Properties predicted by machine learning for known or invented materials (not first-principles results)

ML-r²SCAN+rVV10 run on amorphous Si30Sb11Te59 (remark: a learned potential made the glass) finished: density = 4.6 g/cm³
ML-r²SCAN+rVV10 run on amorphous hafnium yttrium oxynitride (Hf0.57Y0.43O1.127N0.438) (remark: a learned potential made the glass) finished: density = 7.8 g/cm³
ML-r²SCAN+rVV10 run on amorphous In0.4Sn0.27Ga0.2Zn0.13Ox (remark: a learned potential made the glass) finished: density = 6.4 g/cm³
ML-r²SCAN+rVV10 run on amorphous tin gallium indium oxide (Sn0.81Ga0.13In0.06O1.905) (remark: a learned potential made the glass) finished: density = 6.5 g/cm³
ML-r²SCAN+rVV10 run on amorphous Si0.8B0.18Ba0.02Ox (remark: a learned potential made the glass) finished: density = 2.2 g/cm³
ML-r²SCAN+rVV10 run on amorphous Ge0.39In0.39W0.22Ox (remark: a learned potential made the glass) finished: density = 5.7 g/cm³
ML-r²SCAN+rVV10 run on amorphous Hf0.44In0.35Si0.21Ox (remark: a learned potential made the glass) finished: density = 7.1 g/cm³
ML-r²SCAN+rVV10 run on amorphous silicon boron lutetium oxynitride (Si0.45B0.28Lu0.27O0.657N0.712) (remark: a learned potential made the glass) finished: density = 4.7 g/cm³
ML-r²SCAN run on amorphous Ni0.45B0.37Zr0.18 (remark: a learned potential made the glass) finished: density = 7.3 g/cm³
ML-r²SCAN+rVV10 run on amorphous Al0.46Hf0.43Ba0.11Ox (remark: a learned potential made the glass) finished: density = 6.4 g/cm³
ML-r²SCAN+rVV10 run on amorphous lanthanum zirconium boron oxynitride (La0.75Zr0.15B0.1O0.691N0.589) (remark: a learned potential made the glass) finished: density = 5.9 g/cm³
ML-r²SCAN+rVV10 run on amorphous Ga0.77Sb0.16Ge0.07 (remark: a learned potential made the glass) finished: density = 5.7 g/cm³
ML-r²SCAN run on amorphous Co0.59P0.37C0.04 (remark: a learned potential made the glass) finished: density = 7.0 g/cm³
ML-r²SCAN+rVV10 run on amorphous Si52Zr24Ta24 oxide (remark: a learned potential made the glass) finished: density = 4.2 g/cm³
ML-r²SCAN+rVV10 run on amorphous Ti0.49Se0.33Nb0.18 (remark: a learned potential made the glass) finished: density = 5.7 g/cm³
ML-r²SCAN run on amorphous Ca0.64Zr0.18Ta0.1Fe0.08 (remark: a learned potential made the glass) finished: density = 3.0 g/cm³
ML-r²SCAN+rVV10 run on amorphous Sn0.57Si0.26Al0.17Ox (remark: a learned potential made the glass) finished: density = 4.9 g/cm³
ML-r²SCAN run on amorphous Fe0.68Si0.2Zr0.12 (remark: a learned potential made the glass) finished: density = 6.9 g/cm³
ML-r²SCAN+rVV10 run on amorphous silicon zirconium oxynitride (Si0.67Zr0.33O1.581N0.279) (remark: a learned potential made the glass) finished: density = 3.4 g/cm³
ML-r²SCAN+rVV10 run on amorphous Si62B31As7 oxide (remark: a learned potential made the glass) finished: density = 2.2 g/cm³
ML-r²SCAN+rVV10 run on amorphous Te0.74Ge0.2Sn0.06 (remark: a learned potential made the glass) finished: density = 5.6 g/cm³
ML-r²SCAN run on amorphous Zr88Ir12 (remark: a learned potential made the glass) finished: density = 7.8 g/cm³
ML-r²SCAN run on amorphous Zr50N31Ta12B7 (remark: a learned potential made the glass) finished: density = 7.7 g/cm³
ML-r²SCAN+rVV10 run on amorphous silicon yttrium oxynitride (Si0.84Y0.16O1.326N0.396) (remark: a learned potential made the glass) finished: density = 3.0 g/cm³